Properties predicted by machine learning for possibly hypothetical materials (not first-principles results)

ScCsTe2 (01-13) (space group P-3m1) / ML-RPBE / RPBE adsorption energy of CO: -0.43 eV
K10Ga5Si4Ge6Ir15 (space group Pmmm) / ML-r2SCAN / estimated band gap Eg: 0.00 eV
W (110)–KCl (110) interface / ML-r2SCAN+rVV10 (remark: this method failed a lab check) / work of separation W_sep: 0.54 J m-2
CrGaCuO4 (space group C2/c), migration of the gallium vacancy, ion charge: 2, path: the easiest / ML-HSE06 on a learned potential's paths / migration barrier: 1.02 eV
V3Pd/CdTe (001) stack / ML-r2SCAN / interface energy E_int: 0.94 J m-2
Zn0.6875Cd0.3125Se/Hg0.5625Zn0.3125Cd0.125S on GaAs(110) / ML-HSE06 with spin–orbit coupling (remark: this method failed a lab check) / valence band step from Hg0.5625Zn0.3125Cd0.125S to Zn0.6875Cd0.3125Se: 0.25 eV
CuK3S3 (001) (space group P2_1/m) / ML-r2SCAN / surface energy: 0.20 J m-2
Im-3m Li(111) on P-4m2 InGaAs2(100) [zincblende (110)] / ML-r2SCAN+rVV10 (remark: this method failed a lab check) / work of separation W_sep: 1.65 J m-2
non-crystalline As16Ge4Sb12Se68 / ML-r2SCAN with HSE06's shift (remark: a learned potential made the glass; this method failed a lab check) / estimated E_Tauc: 1.48 eV
Ag2TeSe3 (space group Cc) / ML-r2SCAN+rVV10 / bulk elastic modulus: 31.8 GPa
amorphous Ge92La5Al3 oxide / ML-r2SCAN (remark: a learned potential made the glass) / static dielectric constant: 6.76
Co2Sn3Te3 (space group R-3) / ML-DD-r2SCANH with spin-orbit coupling / estimated band gap Eg: 0.84 eV
Cu5Si (space group P-3m1) / ML-r2SCAN / estimated band gap Eg: 0.00 eV
NiRhAs4 (space group P21/c), (101) surface / ML-r2SCAN / surface energy: 1.03 J m-2
Sc2PbSb (space group Cmcm), (010) surface / ML-PBEsol / electron work function: 4.39 eV
W3Ru9Pd2Zn2ScY (space group P-3m1) / ML-r2SCAN / formation energy from the elements: -0.20 eV/atom